Machine-learning estimates, not calculations

Ru<sub>4</sub>Si<sub>3</sub> (010)/Ti (0001); ML-r2SCAN+rVV10; ideal work of separation (W<sub>sep</sub>) 5.1 J m⁻²
Fm-3m ScAs(100) on Pnma AlO2H(100); ML-r2SCAN+rVV10 (remark: this method failed a lab check: work of separation); ideal work of separation (W<sub>sep</sub>) 0.4 J m⁻²
AlInP<sub>2</sub> (100) [zincblende (110)]/Te<sub>3</sub>SeO<sub>8</sub> (001); ML-r2SCAN+rVV10; ideal work of separation (W<sub>sep</sub>) 0.5 J m⁻²
film of Ag (111) on MgF<sub>2</sub> (110) (rutile structure); ML-r2SCAN+rVV10 (remark: this method failed a lab check: a work of adhesion's change between two substrates); separation work 0.5 J m⁻²
YPt<sub>2</sub> (110)/Pd<sub>3</sub>Te<sub>2</sub> (010); ML-r2SCAN+rVV10; ideal work of separation (W<sub>sep</sub>) 2.9 J m⁻²
Immm Nb3B4(001) on Fmmm Cs2P3(001); ML-r2SCAN+rVV10 (remark: this method failed a lab check: work of separation); ideal work of separation (W<sub>sep</sub>) 0.4 J m⁻²
NiAl (110)/Cd (10-11); ML-r2SCAN+rVV10; ideal work of separation (W<sub>sep</sub>) 2.1 J m⁻²
TbHg (110)/Ir<sub>3</sub>Si (101); ML-r2SCAN+rVV10; ideal work of separation (W<sub>sep</sub>) 3.7 J m⁻²
PbClF (001)/AgLaOS (102); ML-r2SCAN+rVV10; ideal work of separation (W<sub>sep</sub>) 0.7 J m⁻²
RhTe (10-10)/SiO<sub>2</sub> (100) (P4<sub>1</sub>2<sub>1</sub>2); ML-r2SCAN+rVV10 (remark: this method failed a lab check: work of separation); ideal work of separation (W<sub>sep</sub>) 1.2 J m⁻²
IrSi (101)/MoGe<sub>2</sub> (001); ML-r2SCAN+rVV10; ideal work of separation (W<sub>sep</sub>) 3.2 J m⁻²
Pbcn W2C(010) on I4/mcm Nb5Si3(110); ML-r2SCAN+rVV10; ideal work of separation (W<sub>sep</sub>) 5.9 J m⁻²
Pm-3m YZn(110) on P4132 Nb3Al2C(110); ML-r2SCAN+rVV10; ideal work of separation (W<sub>sep</sub>) 3.2 J m⁻²
film of Sb (0001) on Mg-terminated MgB<sub>2</sub> (0001) (aluminium diboride structure); ML-r2SCAN+rVV10 (remark: this method has passed no lab check, and failed one on pairs that react); separation work 0.9 J m⁻²
P63/mmc Lu(10-11) on Fd-3m LaRh2(111); ML-r2SCAN+rVV10; ideal work of separation (W<sub>sep</sub>) 3.1 J m⁻²
CaSe (100)/RuSi (100); ML-r2SCAN+rVV10; ideal work of separation (W<sub>sep</sub>) 1.1 J m⁻²
film of Nb (110) on TaN (10−11) (ε-TaN structure); ML-r2SCAN+rVV10 (remark: this method has passed no lab check, and failed one on pairs that react); separation work 4.1 J m⁻²
film of CoAl (110) on ZnO (10−10) (wurtzite structure); ML-r2SCAN+rVV10 (remark: this method failed a lab check: a work of adhesion's change between two substrates); separation work 1.6 J m⁻²
Na (100)/CaNb<sub>2</sub>O<sub>4</sub> (100); ML-r2SCAN+rVV10 (remark: this method failed a lab check: work of separation); ideal work of separation (W<sub>sep</sub>) 0.7 J m⁻²
film of Cu (111) on BaO-terminated BaTiO<sub>3</sub> (001) (cubic perovskite structure); ML-r2SCAN+rVV10 (remark: this method failed a lab check: a work of adhesion's change between two substrates); separation work 0.7 J m⁻²
Fd-3m ScNi2(110) on P4/mmm MnPd(110); ML-r2SCAN+rVV10; ideal work of separation (W<sub>sep</sub>) 3.6 J m⁻²
NbRu (101)/CuInTe<sub>2</sub> (110); ML-r2SCAN+rVV10 (remark: this method failed a lab check: work of separation); ideal work of separation (W<sub>sep</sub>) 2.1 J m⁻²
TaB (010)/ZrB<sub>12</sub> (111); ML-r2SCAN+rVV10; ideal work of separation (W<sub>sep</sub>) 6.1 J m⁻²
I4/mcm Fe2B(211) on Fm-3m TiN(100); ML-r2SCAN+rVV10; ideal work of separation (W<sub>sep</sub>) 2.3 J m⁻²
Ir<sub>3</sub>Si (101)/Ni<sub>3</sub>C (10-14); ML-r2SCAN+rVV10; ideal work of separation (W<sub>sep</sub>) 4.3 J m⁻²
I4/m Zr5Te4(100) on P63/mmc NbSe2(0001); ML-r2SCAN+rVV10; ideal work of separation (W<sub>sep</sub>) 0.5 J m⁻²
Zr<sub>3</sub>AlN (021)/β-Co (110); ML-r2SCAN+rVV10; ideal work of separation (W<sub>sep</sub>) 4.3 J m⁻²
Cu (111)/CuMnAs (001); ML-r2SCAN+rVV10; ideal work of separation (W<sub>sep</sub>) 3.2 J m⁻²
YPt<sub>3</sub> (110)/LaSeF (10-10); ML-r2SCAN+rVV10 (remark: this method failed a lab check: work of separation); ideal work of separation (W<sub>sep</sub>) 1.3 J m⁻²
film of Mg (0001) on BeAl<sub>2</sub>O<sub>4</sub> (101) (olivine structure); ML-r2SCAN+rVV10 (remark: this method failed a lab check: a work of adhesion's change between two substrates); separation work 1.3 J m⁻²
Nb (110)/HfTe<sub>5</sub> (021); ML-r2SCAN+rVV10; ideal work of separation (W<sub>sep</sub>) 2.2 J m⁻²
Nb<sub>3</sub>B<sub>2</sub> (110)/TlSe (211); ML-r2SCAN+rVV10 (remark: this method failed a lab check: work of separation); ideal work of separation (W<sub>sep</sub>) 3.2 J m⁻²